Properties predicted by machine learning for known or invented materials (not first-principles results):

R3m GeTe(11-20) on Pmn21 Cu2MgSiSe4(010) by ML-r2SCAN+rVV10 with HSE06 band edges → conduction band offset (GeTe relative to Cu₂MgSiSe₄) -0.69 eV
rhombohedral RbLaSe₂(101̄1)/cubic InP(110) interface by ML-r2SCAN+rVV10 with HSE06 band edges → conduction band offset (RbLaSe₂ relative to InP) 0.82 eV
monoclinic PaOBr₃(001)/rhombohedral KLuS₂(101̄4) interface, coincidence cell 4 by ML-r2SCAN+rVV10 with HSE06 band edges → conduction band offset (PaOBr₃ relative to KLuS₂) -2.38 eV
R-3c Ga2O3(01-12) on Fm-3m PbSe(100) by ML-r2SCAN+rVV10 with HSE06 band edges → conduction band offset (Ga₂O₃ relative to PbSe) 1.06 eV
δ-ZnCl₂(100)/orthorhombic Bi₂TeO₆(110) interface by ML-r2SCAN+rVV10 with HSE06 band edges → conduction band offset (ZnCl₂ relative to Bi₂TeO₆) 2.51 eV
hexagonal GaS(0001)/rhombohedral Al₂O₃(011̄2) interface by ML-r2SCAN+rVV10 with HSE06 band edges → conduction band offset (GaS relative to Al₂O₃) -4.17 eV
cubic MgAl₂O₄(110)/tetragonal CuInSe₂(110) interface by ML-r2SCAN+rVV10 with HSE06 band edges → conduction band offset (MgAl₂O₄ relative to CuInSe₂) 3.35 eV
cubic CsPbBr₃(100)/hexagonal InGaO₃(112̄0) interface by ML-r2SCAN+rVV10 with HSE06 band edges → conduction band offset (CsPbBr₃ relative to InGaO₃) 0.54 eV
monoclinic Sc₂Si₂O₇(010)/orthorhombic ScAlN₂(110) [wurtzite (10-10)] interface, coincidence cell 2 by ML-r2SCAN+rVV10 with HSE06 band edges → conduction band offset (Sc₂Si₂O₇ relative to ScAlN₂) -0.08 eV
rhombohedral RbDyO₂(101̄4)/zinc-blende ZnTe(100) interface by ML-r2SCAN+rVV10 with HSE06 band edges (remark: 4f levels left out) → conduction band offset (RbDyO₂ relative to ZnTe) 1.09 eV
orthorhombic GeSe(100)/tetragonal CuGaS₂(110) interface by ML-r2SCAN+rVV10 with HSE06 band edges → conduction band offset (GeSe relative to CuGaS₂) -0.46 eV
hexagonal InN(101̄0)/zinc-blende BeTe(100) interface by ML-r2SCAN+rVV10 with HSE06 band edges → conduction band offset (InN relative to BeTe) -2.69 eV
R-3c Fe2O3(0001) on I-42d ZnGeP2(100) by ML-r2SCAN+rVV10 with HSE06 band edges → conduction band offset (Fe₂O₃ relative to ZnGeP₂) 0.09 eV
trigonal AlPO₄(0001)/rhombohedral CdCN₂(011̄2) interface by ML-r2SCAN+rVV10 with HSE06 band edges → conduction band offset (AlPO₄ relative to CdCN₂) 1.97 eV
cubic BAs(110)/cubic CuI(110) interface by ML-r2SCAN+rVV10 with HSE06 band edges → conduction band offset (BAs relative to CuI) -0.30 eV
tetragonal BiOF(001)/monoclinic YNbO₄(010) interface by ML-r2SCAN+rVV10 with HSE06 band edges → conduction band offset (BiOF relative to YNbO₄) -0.89 eV
Fm-3m K2Te(111) on Fm-3m NaCl(100), fit 2 by ML-r2SCAN+rVV10 with HSE06 band edges → conduction band offset (K₂Te relative to NaCl) -0.65 eV
tetragonal SnO(001)/cubic GaAs(100) interface, coincidence cell 2 by ML-r2SCAN+rVV10 with HSE06 band edges → conduction band offset (SnO relative to GaAs) -1.25 eV
rhombohedral RbTbS₂(0001)/orthorhombic La₄O₄Se₃(100) interface by ML-r2SCAN+rVV10 with HSE06 band edges (remark: 4f levels left out) → conduction band offset (RbTbS₂ relative to La₄O₄Se₃) 1.98 eV
monoclinic Ag₂SiS₃(101̄)/tetragonal AlInAs₂(100) [zincblende (110)] interface by ML-r2SCAN+rVV10 with HSE06 band edges → conduction band offset (Ag₂SiS₃ relative to AlInAs₂) 0.18 eV
P21/c As2Se3(010) on R-3 In6WO12(0001) by ML-r2SCAN+rVV10 with HSE06 band edges → conduction band offset (As₂Se₃ relative to In₆WO₁₂) 0.22 eV
cubic PbS(111)/rhombohedral TlSbTe₂(0001) interface by ML-r2SCAN+rVV10 with HSE06 band edges → conduction band offset (PbS relative to TlSbTe₂) 0.18 eV
hexagonal YCuO₂(101̄0)/cubic Ge(111) interface by ML-r2SCAN+rVV10 with HSE06 band edges → conduction band offset (YCuO₂ relative to Ge) 1.15 eV
orthorhombic Sr₂Si(001)/brownmillerite-type Ca₂Al₂O₅(010) interface by ML-r2SCAN+rVV10 with HSE06 band edges → conduction band offset (Sr₂Si relative to Ca₂Al₂O₅) -0.66 eV